Crystal; Space group; System; Theory; Remark; Result
F₆Fr₂KSc; Fm3̄m, #225; -; ML-HSE06; -; predicted bandgap energy 8.8 eV
AlP–AlₓGa₁₋ₓAs (x = 0.9375) heterointerface (substrate: InP(001)); -; -; ML-HSE06 + SOC; this method failed a lab check; VBM of AlP relative to Al₀.₉₃₇₅Ga₀.₀₆₂₅As -0.3 eV
Rh(111)–C-terminated W₂C(110) interface; -; -; ML-r2SCAN+rVV10; this method failed a lab check; work of separation 4.0 J/m^2
C₁₈H₂₀MnN₄O₈; P1̄, #2; -; ML-r2SCAN+rVV10; -; modulus of elasticity in shear 9 GPa
Ge₂LaScZn₂; P6/mmm, #191; -; ML-r2SCAN; -; electrical resistivity at 300 K 45 μΩ cm
GeMg₂N₄Ti; Pmn2₁, #31; -; ML-r2SCAN; -; isotope-pure κ_ph at T = 300 K, averaged over directions (BTE, r2SCAN) 55 W/m·K
AuCuIn₂S₄; Fmm2, #42; Al_{In}; ML-r2SCAN with HSE06 band edges; further charges may be stable; (+1/0) donor level above the valence band 0.0 eV
ScPd/AlGaN₂(0001) interface; -; -; ML-r2SCAN; -; γ_int 0.2 J/m^2
Br₈Ca₂PbSr; P2/m, #10; -; ML-r2SCAN+rVV10; -; effective hole mass 1.5 mₑ
N₃NbTh; Pnma, #62; (001) facet; ML-r2SCAN+rVV10; -; specific surface energy 1.6 J/m^2
cubic LaAlO₃(110) with a Ni₂In₃(0001) overlayer; -; -; ML-r2SCAN+rVV10 with HSE06 band edges; this method failed a lab check; n-type Schottky barrier 1.0 eV
amorphous Hf81Al10Zr9 oxide; -; -; ML-r2SCAN+rVV10; a learned potential made the glass; formation energy -3.7 eV per atom
AgLi₂N₄Na₉; P1̄, #2; -; ML-r2SCAN+rVV10, quasi-harmonic to first order; -; mean linear thermal expansion coefficient at 300 K from r2SCAN 29 ×10⁻⁶ K⁻¹
InAs₁₋ₓPₓ (x = 0.375)–In₀.₅Al₀.₅As₀.₀₆₂₅P₀.₉₃₇₅ heterointerface (substrate: GaSb(001)); -; -; ML-HSE06 + SOC; this method failed a lab check; CBM of In₀.₅Al₀.₅As₀.₀₆₂₅P₀.₉₃₇₅ relative to InAs₀.₆₂₅P₀.₃₇₅ 0.6 eV
W; -; Ba as a dilute alloying solute; ML-r2SCAN; -; solution energy relative to the elemental solute 7.3 eV
single-layer PbI₂ contacted by In(001); -; -; ML-r2SCAN+rVV10 with HSE06 band edges; this method failed a lab check; n-type Schottky barrier -0.2 eV
Bi₃CuO₁₂Sr₂; I422, #97; -; ML-r2SCAN+U; -; modulus of elasticity in shear 33 GPa
lanthanum in aluminum at 550 K; -; -; ML-r2SCAN; -; intergranular segregation free energy -1.8 eV
Ca₂Cl₈MnSn; P2/m, #10; (001) facet; ML-r2SCAN; -; VBM depth below vacuum 6.7 eV
O₈Pt₃Sn; P2/m, #10; (101̄) facet; ML-r2SCAN+D4; -; specific surface energy 1.4 J/m^2
monolayer BiOI on 1T-TaSe2; -; -; ML-r2SCAN+rVV10 with HSE06 band edges; this method failed a lab check; n-type Schottky barrier 0.2 eV
amorphous (Ga₂O₃)₀.₂₃₅(ZrO₂)₀.₄₂(WO₃)₀.₂₃₅(SnO₂)₀.₁₁₁; -; -; ML-r2SCAN+rVV10; a learned potential made the glass; Young modulus 93 GPa
SrNb₆O₁₆(010)/SrMoO₄(001) interface; -; -; ML-r2SCAN+rVV10 with HSE06 band edges; -; VBM of SrNb₆O₁₆ relative to SrMoO₄ 1.3 eV
BaC₂F₆O₆S₂; C2/c, #15; (201) facet; ML-r2SCAN+rVV10; -; specific surface energy 0.2 J/m^2